Machine-learning estimates (not first-principles results)

According to ML-r2SCAN meta-GGA, Ag2Y(CO3)F3 [Pbca] has a splitting of the top two valence bands of 0.000 eV. According to ML-r²SCAN+rVV10, KTlCdCl6 [P312] has a splitting of the top two valence bands of 0.002 eV.